| Compound | Symmetry | Case | Theory | Remark | Result |
|---|---|---|---|---|---|
| orthorhombic Nd₃SbO₇ | Cmcm | - | ML-r2SCAN shifted to the HSE06 gap | - | long-wavelength birefringence 0.017 |
| rhombohedral SrCa₂Y₃Zn₁₂Pd₂Ru₄ | R3m | - | ML-r²SCAN | - | Poisson coefficient 0.32 |
| Mn2P2Se6 | R-3 | - | ML-r2SCAN+rVV10 shifted to the HSE06 gap | - | refractive index at 589 nm for light polarized along c 2.6 |
| tetragonal Cu₂CoBi | P4/mmm | - | ML-r²SCAN | - | reflectivity at 550 nm 61 % |
| monoclinic La₄Y₂Si₃O₁₅ | C2/c | at 300 K | ML-r²SCAN | - | specific-heat-weighted anharmonic phonon linewidth in percent of frequency 2.7 |
| orthorhombic MgCrO(BO₃) | Pnma | - | ML-r2SCAN+rVV10 | - | E_coh per atom 6.1 eV per atom |
| orthorhombic AgInS₃ | Pnma | - | ML-r2SCAN+U | - | predicted minimum direct energy gap 0.9 eV |
| tetragonal Ba₂Li₃AuSb₄ | P4̄m2 | - | ML-r2SCAN+rVV10 | - | σ_abs/V for a small spherical nanoparticle in water at λ = 400–700 nm 12 μm²/μm³ |
| a-Ge-Ti-Ta-O (cation ratio Ge:Ti:Ta = 49:32:19) | - | - | ML-r2SCAN with HSE06's shift | a learned potential made the glass; this method failed a lab check | real part of the refractive index at 633 nm 1.94 |
| orthorhombic Fr₂PdSeS | Imm2 | - | ML-r2SCAN + SOC | - | spin-splitting parameter α of the valence band 0.088 eV Å |
| orthorhombic YNbV₂O₈ | Amm2 | - | ML-r2SCAN+U | - | band gap pressure coefficient -13 meV/GPa |
| Sr2Al2O5 | Pbam | - | ML-r2SCAN+U | - | universal anisotropy factor A_U 0.7 |
| Fe2SiO3Cl2 | I4/m | - | ML-r2SCAN shifted to the HSE06 gap | - | refractive index at 589 nm for light polarized along c 1.8 |
| orthorhombic ScTe₂ | Cmcm | - | ML-r²SCAN | - | zero-point vibrational energy (ZPVE) 23 meV atom⁻¹ |
| tetragonal Ca₂WIn₇ | P4mm | - | ML-r²SCAN | - | C66 25 GPa |
| cubic MnCuBaZn | F4̄3m | - | ML-r²SCAN | - | transverse wave speed c_T 1.7 km/s |